Calculated results with some random noise added

Formula; Symmetry; Case; Method; Remark; Result
wurtzite ZnO; -; Al substituting for Zn paired with a S atom occupying an O site; approximate HSE06; -; binding energy with pair and constituents neutral -0.72 eV
silicon; -; C substituting for Si next to an interstitial H atom; approximate HSE06; -; binding energy of the -1 complex 1.13 eV
4H-SiC; P63mc; nearest-neighbour configuration of Be at a site normally held by Si and F occupying one C site; approximate HSE06; -; binding energy for all-neutral constituents 6.08 eV
monoclinic ZrO2; P21/c; Y on the Zr sublattice as a nearest neighbour of La occupying one Zr site; approximate HSE06; -; binding energy for E_F pinned at mid-gap -0.18 eV
rutile GeO2; P42/mnm; V_O-H_i pair; approximate HSE06; the atom fills the vacancy; reaction energy gain for v_O(0) + H_i(+1) → v_O–H_i(+1) 1.62 eV
α-Al2O3; -; complex of Ge occupying one Al site and Zr substituting for Al at nearest-neighbour separation; approximate HSE06; -; energy released by the reaction Ge_Al(-1) + Zr_Al(+1) → Ge_Al–Zr_Al(0) 1.58 eV
alpha-quartz SiO2; -; nearest-neighbor pair of interstitial K and Sn substituting for Si; approximate HSE06; "the host may rearrange around Sn_Si–K_i(-1); the host may rearrange around K_i(-1)"; binding energy (positive if they attract) (Sn_Si(0) + K_i(-1) → Sn_Si–K_i(-1)) 4.54 eV
baddeleyite-type HfO2; -; La on Hf's site next to interstitial Li; approximate HSE06; the host may rearrange around La_Hf(+2); binding energy (positive if they attract) (Fermi level at the host's own trapped hole's level) -0.38 eV